Surrogate-model predictions for materials that may not exist.

With ML-r2SCAN and r2SCAN+rVV10, we obtain for InTlAs₂S₈ (No. 16) an electronic permittivity of 5.16.

Calculations on K3NaAg2As2 (Pm) with ML-r2SCANh yield an electronic permittivity of 6.32.

With ML-r2SCAN+rVV10 with HSE06 band edges, we obtain for N(C) in C₁₄H₉BrN₂ (No. 4) (in the growth limit that most favours this defect) (remark: further charges may be stable) a formation energy with Fermi level in mid gap of 1.40 eV.

Calculations on Cs2LiNbI6 (Fm-3m) with ML-r2SCAN+U+rVV10 yield a hole mass of 2.49 m_e.

With ML-r2SCAN+rVV10, we obtain for P4/mbm Nb3Si2(100) on C2/m CuAl(11-2) (remark: this method failed a lab check) a work of separation of 3.49 J/m².

With ML-r2SCAN+rVV10, we obtain for silicon-boron-nitrogen glass (5 at.% Si, 78 at.% B and 17 at.% N, 2.116 g/cc) (remark: a learned potential made the glass) a formation energy of -0.06 eV/atom.

With ML-r2SCAN+rVV10, we obtain for Hf₀.₇₉Ba₀.₁₃Al₀.₀₈Ox glass (remark: a learned potential made the glass) a density of 8.35 g/cm³.

With ML-r2SCAN with HSE06 band edges, we obtain for Mg on Al's site in Al2O3 (C2/m) (in the growth that favours it most) (remark: further charges may be stable) a formation energy with Fermi level in mid gap of -0.10 eV.

Calculations on F-43m ZnSe(110) on Pm-3m RbAu(100) with ML-r2SCAN+rVV10 (remark: this method failed a lab check) yield a work of separation of 0.62 J/m².

Calculations on Bi and U on each other's sites in bismuth uranate (No. 41) (charge: 0) with ML-r2SCAN yield an energy to exchange two nearby atoms of 1.60 eV.

Calculations on In₀.₂₅Al₀.₇₅As₀.₃₇₅P₀.₆₂₅/Ga₀.₅₆₂₅Al₀.₄₃₇₅As, coherently strained to (001)-oriented GaAs with ML-HSE06+SOC (remark: this method failed a lab check) yield a hole barrier from the first layer into the second of -0.43 eV.

Calculations on MoS₂ monolayer on a Ti₂CCl₂ electrode with ML-r2SCAN+rVV10 with HSE06 band edges (remark: this method failed a lab check) yield an electron barrier of 0.56 eV.

With ML-r2SCAN, we obtain for a neutral C vacancy in Y2Ni3C3 (Cmcm) (C-rich) a defect formation energy of 1.10 eV.

With ML-r2SCAN+rVV10, quasi-harmonic to first order, we obtain for ZrSe₄ (No. 11) a mean linear thermal expansion at 300 K by r2SCAN of 13.4 10⁻⁶/K.

With ML-r2SCAN, we obtain for an amorphous SiO₂/HfO₂ gate stack with 75% Sr–25% Tc oxide dipole layer (remark: a learned potential made the glass; this method failed a lab check; the HfO2 is largely crystalline) a threshold shift of -0.868 V.

Calculations on Cr (110) in contact with Ti-terminated aluminium diboride-type TiB₂ (0001) with ML-r2SCAN+rVV10 (remark: this method failed a lab check) yield a work of separation of 4.75 J/m².

With ML-HSE06, we obtain for La4RhTe2Se (P2/m) a predicted band gap of 0.00 eV.

With ML-r2SCAN+rVV10, we obtain for Bi and Pt on each other's sites in PtBiTe₃ (No. 162) (charge: 0) an energy to exchange two nearby atoms of 1.50 eV.

With ML-r2SCAN with HSE06 band edges, we obtain for the InAs (100)/ScAg₄ interface (remark: this method failed a lab check) an electron barrier of -0.62 eV.

Calculations on Ag₂NdBS₄ (No. 121) with ML-r2SCAN yield a mean electron mass of 0.42 m_e.

Calculations on V(Li) in Li₄CeO₄ (No. 63) with ML-r2SCAN with HSE06 band edges (remark: further charges may be stable) yield a transition level above valence band (+1/0) of 0.62 eV.

With ML-r2SCAN, we obtain for YbTiAlZn₁₂Au (No. 166) a bulk modulus of 95 GPa.

With ML-r2SCAN, we obtain for a (1 0 0)-oriented trinickel tetrasulfide surface (No. 227) a surface energy of 0.65 J/m2.

With ML-r2SCAN, we obtain for crystalline Ta3ZrN4 on amorphous HfSiO4 (remark: a learned potential made the glass; this method failed a lab check) an effective work function of 4.80 eV.